| Compound | Symmetry | Method | Remark | Estimated onset above band gap [eV] |
|---|---|---|---|---|
| orthorhombic Cl5 K2 Pr1 | No. 62 | ML-r2SCAN+rVV10 shifted to the HSE06 gap | 4f levels left out | 0.149 |
| orthorhombic Cl20 K9 La1 Tl8 | No. 65 | ML-r2SCAN+rVV10 shifted to the HSE06 gap | - | 0.162 |
| triclinic Ca3 F1 O8 Sb1 Sr2 | No. 2 | ML-r2SCAN+rVV10 shifted to the HSE06 gap | - | 0.279 |
| tetragonal Co1 Gd1 Li2 O4 | No. 121 | ML-r2SCAN+U shifted to the HSE06 gap | - | 0.148 |